Ba3SnBi4S12 (space group P-4m2), temperature: 300 by ML-r²SCAN -> Tr(κL)/3 of the isotopically pure material at 300 K (BTE, r2SCAN functional) 0.81 W/(m·K)
Y₂NbVO₈ (space group #82) by ML-r²SCAN -> Tr(κL)/3 of the isotopically pure material at 300 K (BTE, r2SCAN functional) 4.0 W/(m·K)
CdIn₂TiO₆ (space group #146), evaluated at temperature T = 300 K by ML-r²SCAN+U -> monoisotopic lattice thermal conductivity 6.2 W/(m·K)
Cu₂GaInO₄ (space group #164), evaluated at temperature T = 300 K by ML-r²SCAN -> monoisotopic lattice thermal conductivity 14.7 W/(m·K)